* Zn34Al3Zr4Mg3Ba2 (space group Pmm2): ML-r²SCAN plasma energy ħω_p 3.16 eV
* Al2O3 with a SrBa overlayer, with 4.5 O/nm² at the interface: ML-r²SCAN (remark: a learned potential made the glass) unrelaxed work of adhesion 2.52 J m⁻²
* K0.5Ag0.5TaO3/NaTaO3 on SrHf0.75Ti0.25O3(001): an ML model of a dielectric-dependent hybrid + SOC (remark: this method failed a lab check) conduction-band offset (NaTaO3 minus K0.5Ag0.5TaO3) 0.25 eV
* LaB6AuF13 (space group R-3m): ML-r²SCAN+rVV10 enthalpy of formation -2.73 eV atom⁻¹
* BaTe(10-10) surface (space group P6_3/mmc): ML-r²SCAN+rVV10 specific surface energy 0.49 J m⁻²
* junction between Ge and Si0.125Ge0.875, (110) orientation, at the in-plane lattice constant of MgS0.9375Te0.0625: ML-HSE06 + SOC (remark: this method failed a lab check) conduction-band offset (Si0.125Ge0.875 minus Ge) 0.02 eV
* MnNH (space group P4/nmm), at 300 K: ML-r²SCAN isotopically pure lattice thermal conductivity 23.3 W/mK
* InAsO4(010) surface (space group Cmmm): ML-r²SCAN valence band maximum below the vacuum level 7.65 eV
* SiO2 with an Au3Hf overlayer: ML-r²SCAN (remark: a learned potential made the glass; this method failed a lab check) EWF 4.32 eV
* ZnAs2 (space group P4_12_12): ML-r²SCAN, without spin-orbit coupling electron band mass 0.44 m_0
* amorphous Hf53Ti28Si19 oxynitride with 25% N: ML-r²SCAN with HSE06's shift (remark: a learned potential made the glass; this method failed a lab check) estimated Tauc band gap 3.50 eV
* SnIn2Cu2 (space group C2/c): ML-DFT-LDA bulk modulus K 84 GPa
* Si2O7S (space group Pmn2_1): ML-r²SCAN and r²SCAN+rVV10 εs 4.13
* Mg2TiO4 (space group P4122), F on O's site: ML-HSE (remark: further charges may be stable) (1+/0) CTL above the VBM 4.09 eV
* Fe3CeCs2F15 (space group P2_1), Fe_{i}, in the growth that favours it most: ML-r²SCAN with HSE06 band edges (remark: further charges may be stable) formation energy (EF = Eg/2) -0.44 eV
* BaYB2O6 (space group R-3): ML-r²SCAN bulk modulus K 83 GPa